Compound	Space group	Method	Result
AlB3O6	C2	ML-DFT-r2SCAN	electronic permittivity by r2SCAN 2.39
GdPaO4	I41/amd	ML-DFT-r2SCAN	electronic permittivity by r2SCAN 5.15
Li6BeO4	P42/nmc	ML-DFT-r2SCAN	electronic permittivity 2.74
LaLuO3	R-3c	ML-DFT-HSE06	electronic permittivity 4.08